ML-RPBE gives Al₁₅HfTb₄(022̄1) surface (R3̄m) a RPBE ΔE_ads(*H) of -0.47 eV. an ML model of the study of adsorption in HSE06+D4 (starting from r2SCAN's structures) predicts that the (001) surface of Sr4HfTi2O10 (P21) has a CO adsorption energy (HSE06+D4) of -0.81 eV. an ML model of the study of adsorption in HSE06 (starting from r2SCAN+rVV10's structures) predicts that AlNbB₄(202̄1) surface (P6/mmm) has an adsorption energy E_ads of O at the HSE06 level of -1.82 eV. an ML model of the study of adsorption in HSE06+D4 (starting from r2SCAN's structures) predicts that Sn₂NaAs₃(100) surface (Cmc2₁) has a ΔE_S* (HSE06+D4) of -0.11 eV. ML-BEEF-vdW, on RPBE's structures predicts that BaCu₂Sn₈TePt(100) surface (C2/c) has an E_ads(H) from BEEF-vdW of 0.21 eV. ML-RPBE predicts that V₉Mg₂CaAs₁₂(0001) surface (P3̄m1) has a RPBE ΔE_ads(*S) of -1.06 eV. ML-r2SCAN gives Bi₂IrZr₄(100) surface (I4/mcm) a chlorine adsorption energy calculated with the r²SCAN functional of -2.77 eV. ML-r2SCAN predicts that TiHfGe₃(131) surface (Cmcm) has a sulfur adsorption energy calculated with the r²SCAN functional of -2.02 eV. ML-RPBE gives the (112) surface of TbZn2Mg2 (P4/nmm) a RPBE ΔE_ads(*N) of -1.20 eV. an ML model of the study of adsorption in HSE06 (starting from r2SCAN's structures) gives trilithium vanadate(100) surface (P4̄3m) a ΔE_ads(CO) at the HSE06 level of -0.36 eV. ML-RPBE gives AlCo₄B₄(112) surface (Immm) a RPBE ΔE_ads(*O) of -0.76 eV. ML-RPBE predicts that Mg₂TaBRh(001) surface (P2₁/c) has a RPBE ΔE_ads(*S) of -1.76 eV. ML-RPBE gives V₈Ge(110) surface (P4₂/mnm) a RPBE ΔE_ads(*H) of -0.87 eV. ML-BEEF-vdW, on RPBE's structures predicts that elemental iron(110) surface (Im3̄m) has an E_ads(H) from BEEF-vdW of -0.58 eV. ML-RPBE gives MnInSc₂(101̄0) surface (P6₃/mmc) a RPBE ΔE_ads(*H) of -0.69 eV. an ML model of the study of adsorption in HSE06+D4 (starting from r2SCAN's structures) predicts that Ga₄PtIr₃La₂(100) surface (P4̄m2) has a ΔE_S* (HSE06+D4) of -2.47 eV. ML-RPBE gives Sc₂Zr₂N₃(101̄) surface (Pm) a RPBE ΔE_ads(*H) of -0.75 eV. ML-r2SCAN gives Al₃Zn₂Mg(101̄3) surface (P6/mmm) an oxygen adsorption energy calculated with the r²SCAN functional of -1.87 eV. ML-RPBE predicts that MgAg₃(0001) surface (P6₃/mmc) has a RPBE ΔE_ads(*H) of 0.19 eV. ML-RPBE gives OsCuZn₃TiCa₃(112̄0) surface (P6̄2m) a RPBE ΔE_ads(*H) of -0.59 eV. an ML model of the study of adsorption in HSE06+D4 (starting from r2SCAN's structures) predicts that RhAlO₂(101̄0) surface (P6₃/mmc) has a ΔE_H* (HSE06+D4) of -0.51 eV. an ML model of the study of adsorption in HSE06+D4 (starting from r2SCAN's structures) gives PtNiBa₂O₆(301̄) surface (P2₁/m) a ΔE_H* (HSE06+D4) of -2.04 eV. ML-RPBE gives the (001) surface of PtZnSn (Pnma) a RPBE ΔE_ads(*N) of 1.60 eV. ML-RPBE gives Pd₄Ir₉Fe₆(210) surface (P4₂/n) a DFT-RPBE COOH adsorption energy of -0.97 eV.